ML-r2SCAN+rVV10 with HSE06 band edges predicts that monolayer MoSe2 on VSe2 (remark: this method failed a lab check) has an electron barrier of 1.28 eV. ML-r2SCAN+rVV10 with HSE06 band edges gives monolayer PdSe2 on ZrSiTe (remark: this method failed a lab check) an electron barrier of 1.24 eV. ML-r2SCAN+rVV10 with HSE06 band edges predicts that the monolayer SnSe2/Nb2CS2 interface (remark: this method failed a lab check) has an electron barrier of 0.64 eV. ML-r2SCAN+rVV10 with HSE06 band edges gives the monolayer GaTe/Pb (111) interface (remark: this method failed a lab check) an electron barrier of 0.44 eV. ML-r2SCAN+rVV10 with HSE06 band edges predicts that monolayer MoSSe (Se side down) on RhTe2 (remark: this method failed a lab check) has an electron barrier of 1.19 eV. ML-r2SCAN+rVV10 with HSE06 band edges gives the monolayer Bi2Te3/Ag (100) interface (remark: this method failed a lab check) an electron barrier of -0.81 eV. ML-r2SCAN+rVV10 with HSE06 band edges gives the monolayer SnS2/CoSi2 (111) interface (remark: this method failed a lab check) an electron barrier of 0.15 eV. ML-r2SCAN+rVV10 with HSE06 band edges gives the monolayer SnS2/Cu (100) interface (remark: this method failed a lab check) an electron barrier of 0.47 eV. ML-r2SCAN+rVV10 with HSE06 band edges predicts that the monolayer MoS2/NbC (100) interface (remark: this method failed a lab check) has an electron barrier of 0.19 eV. ML-r2SCAN+rVV10 with HSE06 band edges gives the monolayer PtS2/AuIn2 (111) interface (remark: this method failed a lab check) an electron barrier of 0.81 eV. ML-r2SCAN+rVV10 with HSE06 band edges predicts that the monolayer ZrS2/ZrSiTe interface (remark: this method failed a lab check) has an electron barrier of 0.29 eV. ML-r2SCAN+rVV10 with HSE06 band edges predicts that the monolayer MoTe2/ZrTe2 interface (remark: this method failed a lab check) has an electron barrier of 1.17 eV. ML-r2SCAN+rVV10 with HSE06 band edges gives the monolayer ZrSe2/TaN (100) interface (remark: this method failed a lab check) an electron barrier of 0.24 eV. ML-r2SCAN+rVV10 with HSE06 band edges gives the monolayer GeSe/Ga (010) interface (remark: this method failed a lab check) an electron barrier of 0.94 eV. ML-r2SCAN+rVV10 with HSE06 band edges gives the monolayer WSe2/Cu3Au (111) interface (remark: this method failed a lab check) an electron barrier of 0.73 eV. ML-r2SCAN+rVV10 with HSE06 band edges gives the monolayer MoSe2/Cu (100) interface (remark: this method failed a lab check) an electron barrier of 0.67 eV.